## OZr3 (P6322), (11-20) slab
ML-DFT (r2SCAN) results
work function: 3.50 eV